Estimates, from a fitted model

For each compound: ML-estimated bandgap [electron volts]; ML-estimated thermal conductivity λ [W m⁻¹ K⁻¹]; ML-estimated zero-frequency dielectric constant
AgBiSeI2: 1.07 0.303 26.2
Hf₀.₀₈BaAl₂Ge₀.₉₂Se₆: 2.51 0.64 12.1
Sr₂S₃O₈: 5.10 2.08 8.5
Pr2Ru1.6Ir0.4O7: 0.31 2.87 20.1
Cs₂AgBiBr₁.₆₂I₄.₃₈ [Fm3̄m, No. 225]: 1.96 0.283 12.8
InP₀.₉₁Sb₀.₀₉: 1.14 15.2 13.4
Zr₀.₂₅Pt₀.₇₅S₂: 1.13 15.5 15.9
Ca₂C₇S₂O₇: 3.67 2.93 5.7